Surrogate-model predictions

According to ML-r2SCAN+rVV10, P6/mmm TaB2(10-11) on I4/mmm In(001) has a work of separation of 1.6 J/m².

At the ML-r2SCAN+rVV10 level, the I4/mcm Mo5Si3(110)/P63/mcm Zr5Ge3(10-10) interface shows a work of separation of 3.8 J/m².